# Properties predicted by machine learning for known or invented materials

Q: What does ML-r2SCAN give for monoclinic Ba8NiSiAu2 (P2/m)?
A: The shear modulus is 7.1 GPa.